Predictions of a model fitted to DFT for known or invented materials (not simulated directly):

At the ML-r2SCAN+rVV10 with HSE06 band edges level, HgF2 (111) covered by Ag (100) (remark: this method failed a lab check) shows an electron barrier of -0.11 eV.